Estimated by a model fitted to DFT

Ir(111) (Fm3̄m) on a BeF₂(101̄1) (P3₁21) substrate | ML-predicted r2SCAN+rVV10 (remark: this method failed a lab check: work of separation) | separation work 0.66 J/m²
ScAuSn(110) (F4̄3m) on a Cu₃NbSe₄(110) (P4̄3m) substrate | ML-predicted r2SCAN+rVV10 | separation work 1.23 J/m²
Cu(110) (Fm3̄m) on a ZnTiO₃(101̄4) (R3̄) substrate | ML-predicted r2SCAN+rVV10 (remark: this method failed a lab check: work of separation) | separation work 1.25 J/m²
Cmcm YGe3(010) on R-3m RbTmS2(0001) | ML-predicted r2SCAN+rVV10 (remark: this method failed a lab check: work of separation) | separation work 0.42 J/m²
MoO₂(001) (P4₂/mnm) on a CdS(112̄0) (P6₃mc) substrate | ML-predicted r2SCAN+rVV10 (remark: this method failed a lab check: work of separation) | separation work 1 J/m²
Fe₂B(211) (I4/mcm) on a RuO₂(110) (P4₂/mnm) substrate | ML-predicted r2SCAN+rVV10 | separation work 2.54 J/m²
I4/m Nb21S8(100) on P42/nmc Nb4O5(101) | ML-predicted r2SCAN+rVV10 | separation work 2.59 J/m²
NaHoS₂(101̄4) (R3̄m) on a RbO(001) (Immm) substrate | ML-predicted r2SCAN+rVV10 | separation work 0.26 J/m²